Estimates, from a fitted model

ML-estimated indentation hardness [GPa]:
Ho3Lu6Ta5O26: 7.9
Ti3ZrN2: 10.5
Ru0.989Pt0.009Os0.01Sb0.993S0.993: 9.1
CoSbSe: 8.7
Co1.24Cr0.76FeGe: 6.7
Co4SiC4: 12.1
TbNb2: 2.63
Ba3Dy6Ho2WO18: 7.9
Ru2Sb: 6.0
CuSbTe: 2.67
Co0.5Ni0.5Ru: 2.23
Ca3TiS3O14: 3.94
Cu5Si4: 7.7
Ir3Ge: 8.2
Rb4.8Cs1.2SnSe4: 0.68
Pd0.96Pt0.02Bi1.02Ag0.03Se0.94S0.018O0.002: 2.76
Cu5Au8: 2.02
Y2SeO2: 6.0
Na2Zr2O5: 6.9
Hf0.31W0.69C: 18.6
Ru2O: 7.4
HoHS: 5.2
La0.83Y0.17: 0.478
Pt0.92Co0.08Sb0.57Te1.35: 2.18